Estimated by a model fitted to DFT

estimated r²SCAN+rVV10 gives Ti₃Al(101̄0) [P6₃/mmc] deposited on ZrSiO₄(110) [I4₁/amd] (remark: this method failed a lab check: work of separation) a separation work of 2.15 J/m^2.
estimated r²SCAN+rVV10 predicts that MgPd(110) [Pm3̄m] deposited on ZnGeAs₂(110) [I4̄2d] (remark: this method failed a lab check: work of separation) has a separation work of 1.7 J/m^2.
estimated r²SCAN+rVV10 predicts that V₃B₄(110) [Immm] deposited on Sb(0001) [R3̄m] has a separation work of 1.58 J/m^2.
estimated r²SCAN+rVV10 gives Pd₃S(001) [Cmcm] deposited on Cu₂GeTe₃(010) [Imm2] a separation work of 1.5 J/m^2.
estimated r²SCAN+rVV10 predicts that Cu(001)/BaF₂(110) (fluorite structure) (remark: this method failed a lab check: a work of adhesion's change between two substrates) has an ideal work of separation (W_sep) of 0.44 J/m^2.
estimated r²SCAN+rVV10 predicts that NdSe(100) [Fm3̄m] deposited on NbN(100) [Fm3̄m] has a separation work of 1.33 J/m^2.
estimated r²SCAN+rVV10 predicts that Fm-3m Au(100) on P21/m MoTe2(001) has a separation work of 1.03 J/m^2.
estimated r²SCAN+rVV10 predicts that Fm-3m VH2(110) on P21/m HfS3(001) (remark: this method failed a lab check: work of separation) has a separation work of 1.21 J/m^2.
estimated r²SCAN+rVV10 predicts that Nb₂GaC(0001) [P6₃/mmc] deposited on PrPt₂(110) [Fd3̄m] has a separation work of 4.08 J/m^2.
estimated r²SCAN+rVV10 predicts that CaTi₂O₄(021) [Cmcm] deposited on Co₂AlSi₂(011̄1) [P3̄m1] has a separation work of 3.02 J/m^2.
estimated r²SCAN+rVV10 gives NbB(111) [Cmcm] deposited on RbH(110) [Fm3̄m] (remark: this method failed a lab check: work of separation) a separation work of 1.09 J/m^2.
estimated r²SCAN+rVV10 predicts that TiGe₂(111) [Fddd] deposited on LaS(100) [Fm3̄m] has a separation work of 1.43 J/m^2.
estimated r²SCAN+rVV10 gives GaAs(100) [F4̄3m] deposited on KZnF₃(100) [Pm3̄m] a separation work of 0.9 J/m^2.
estimated r²SCAN+rVV10 predicts that Cs(111) [Im3̄m] deposited on ZnTe(111)B [F4̄3m] (remark: this method failed a lab check: work of separation) has a separation work of 0.93 J/m^2.
estimated r²SCAN+rVV10 predicts that Sc₅Ge₃(101̄0) [P6₃/mcm] deposited on NaHoS₂(101̄4) [R3̄m] (remark: this method failed a lab check: work of separation) has a separation work of 1.5 J/m^2.
estimated r²SCAN+rVV10 predicts that NbGa₃(101) [I4/mmm] deposited on LuIr₂(100) [Fd3̄m] has a separation work of 3.66 J/m^2.